Crystal & Symmetry & Method & Mean sound speed [km/s] \\
\hline
NaCu$_3$S$_2$ & Fd$\bar{3}$m, #227 & ML-r²SCAN+rVV10 & 2.03 \\
NaMgCl$_3$ & P4/mbm, #127 & ML-r2SCAN & 3.27 \\
Ta3Ge2 & C2/m & ML-r2SCAN & 3.02 \\
Sc$_5$ZrN$_6$ & C2/m, #12 & ML-r2SCAN & 6.61 \\
Ca$_9$Cu$_2$HgF$_{24}$ & R3m, #160 & ML-r2SCAN & 3.21 \\
CrVSi$_4$ & Pbam, #55 & ML-r2SCAN & 6.29 \\
Sc$_2$Si$_3$Se & P4mm, #99 & ML-r2SCAN & 4.45 \\
Ca$_2$Cu$_2$BiP & R3m, #160 & ML-r2SCAN & 2.85 \\
CsNa$_3$Sb$_2$S$_5$ & Cmc2$_1$, #36 & ML-r2SCAN & 2.03 \\
ScCu$_8$ & P4/mmm, #123 & ML-r2SCAN & 2.53 \\
ZnNiSe2O6 & C2/c & ML-r²SCAN+U & 2.90 \\
V$_{12}$FeMo$_4$N & R$\bar{3}$, #148 & ML-r2SCAN & 3.74 \\